ML estimates for known or invented materials:

When aluminum substituting for hafnium in HfO2 (#14) is calculated with an ML model of the study of a defect (r2SCAN, against HSE06's band edges) (remark: further charges may be stable), the defect formation energy at mid-gap under the most favorable growth conditions is 1.14 eV.
We ran ML-r2SCAN+rVV10 on Nb2K5S4Cl9 (#71) and found that its m_e* is 4.8 m_e.
We ran ML-r2SCAN+rVV10 on Ag5Ge5H4Se2S2N4 (#2) and found that its m_e* is 0.30 m_e.
When a Rh(001)/KCl(001) (rock salt type) stack is calculated with ML-r2SCAN+rVV10 (remark: this method failed a lab check), the work of separation (WoS) is 0.57 J m⁻².
We ran ML-r²SCAN on the (103) surface of SrLa2Ga2O7 (I4/mmm) and found that its surface formation energy is 1.27 J m⁻².
We ran ML-r²SCAN on a PdSb/a-ZrO2 gate stack, with 4.5 O/nm² at the interface (remark: a learned potential made the glass) and found that its unrelaxed work of separation is 2.21 J m⁻².
When KGdRu3Si2As (P4/mmm) is calculated with ML-r²SCAN, the G is 41.0 GPa.
We ran ML-r2SCAN with HSE06 band edges on LaIr5 deposited on 4H-SiC(0001) (remark: this method failed a lab check) and found that its Schottky barrier height for electrons is 1.37 eV.